Machine-learning estimates, not calculations

Crystal  Symmetry  System  Theory  Result
4H-SiC  -  single P atom replacing C immediately neighbouring Li at a site normally held by Si  ML-estimated HSE06  complex binding energy for total charge -2 1.96 eV
diamond cubic Si  Fd-3m  extra Cu atom between lattice sites immediately neighbouring an extra Cr atom between lattice sites  ML-HSE06  association energy for Cr_i(0) + Cu_i(0) → Cr_i–Cu_i(0) 0.66 eV